Machine-learning estimates, not calculations

At the estimated HSE06 level, Cl on C's site next to a vacancy of C in 3C-SiC (F-43m) shows an Eb for EF at midgap (> 0 is attractive) of -0.03 eV.
At the ML-predicted HSE06 level, the Ti–O complex (Ti_Ga–O_i) in GaAs shows an Eb for Ti_Ga^0 + O_i^0 -> (Ti_Ga–O_i)^0 (> 0 is attractive) of 0.3 eV.